* TlFeO9S2 (space group P212121), Tl self-interstitial: ML-r2SCAN with HSE06 band edges (remark: further charges may be stable) ε(+1/0) − E_v 2.7 eV
* In2CaSe4 (space group Cccm), In antisite on the Ca site: ML-DD-RSH-CAM (remark: further charges may be stable) ε(+1/0) − E_v 1.3 eV
* GaLu5S9 (space group P-1), Zr substitutional on Lu: ML-HSE06 (remark: further charges may be stable) ε(+1/0) − E_v 2.2 eV
* wurtzite-kesterite copper zinc silicon sulfide, P substitutional on Si: ML-HSE06 (remark: further charges may be stable) ε(+1/0) − E_v 1.8 eV
* La2GeTe4 (space group C2/m), vacancy on the Te sublattice: ML-HSE06 (remark: further charges may be stable) ε(+1/0) − E_v 1.1 eV
* RhPSe (space group P213), Cl substitutional on Se: ML-HSE06 (remark: further charges may be stable) ε(+1/0) − E_v 1.7 eV
* PdK2S8O26 (space group P-1), vacancy on the S sublattice: ML-r2SCAN with HSE06 band edges (remark: further charges may be stable) ε(+1/0) − E_v 0.8 eV
* LiGeBO4 (space group I-4), N substitutional on O: ML-r2SCAN with HSE06 band edges (remark: further charges may be stable) ε(+1/0) − E_v 1.4 eV
* C6H5N5 (space group Cc), Zr substitutional on N: ML-DD-RSH-CAM (remark: further charges may be stable) ε(+1/0) − E_v 3.2 eV
* Pt7Sn2U2Ra4O7 (space group Fd-3m), Cl substitutional on O: ML-r2SCAN with HSE06 band edges (remark: further charges may be stable) ε(+1/0) − E_v 0.6 eV
* zinc phosphate (space group P21/c), O self-interstitial: ML-r2SCAN with HSE06 band edges (remark: further charges may be stable) ε(+1/0) − E_v 1.2 eV
* TlAs2O6 (space group P-31m), Ir substitutional on Tl: ML-HSE06 (remark: further charges may be stable) ε(+1/0) − E_v 1.2 eV
* Bi2O2(SO4) (space group C2/c), N on O's site: ML-r2SCAN with HSE06 band edges (remark: further charges may be stable) ε(+1/0) − E_v 0.4 eV
* Lu2CaO4 (space group Pnma), vacancy on the O sublattice: ML-r2SCAN with HSE06 band edges (remark: further charges may be stable) ε(+1/0) − E_v 4.1 eV
* Ba3AlN3 (space group P4/mmm), Al vacancy: ML-r2SCAN with HSE06 band edges (remark: further charges may be stable) ε(+1/0) − E_v 0.9 eV
* HgAgLaSrO4 (space group P2/m), Cl substitutional on O: ML-DD-RSH-CAM (remark: further charges may be stable) ε(+1/0) − E_v 3.3 eV
* WZn2O4 (space group C2/c), W self-interstitial: ML-r2SCAN with HSE06 band edges (remark: further charges may be stable) ε(+1/0) − E_v 1.0 eV
* Te2VN3 (space group Cmc21), Mo substitutional on vanadium: ML-DD-RSH-CAM (remark: further charges may be stable) ε(+1/0) − E_v 0.6 eV
* germanium dioxide (space group P21/c), vacancy on the O sublattice: ML-HSE06 (remark: further charges may be stable) ε(+1/0) − E_v 2.7 eV
* ordered Cd0.5Zn0.5Se (space group I-42d), Ce substitutional on Cd: ML-DD-RSH-CAM (remark: further charges may be stable) ε(+1/0) − E_v 2.3 eV
* Hf2Sc2O5Se2 (space group I4/mmm), vacancy on the Se sublattice: ML-HSE06 (remark: further charges may be stable) ε(+1/0) − E_v 2.1 eV
* Ba2CO4 (space group P21/c), O self-interstitial: ML-HSE06 (remark: further charges may be stable) ε(+1/0) − E_v 0.7 eV
* GeH9C3Cl3F6 (space group C2/m), vacancy on the F sublattice: ML-HSE06 (remark: further charges may be stable) ε(+1/0) − E_v 2.7 eV
* cobalt triarsenide (space group Im-3), S substitutional on As: ML-r2SCAN with HSE06 band edges (remark: further charges may be stable) ε(+1/0) − E_v 0.2 eV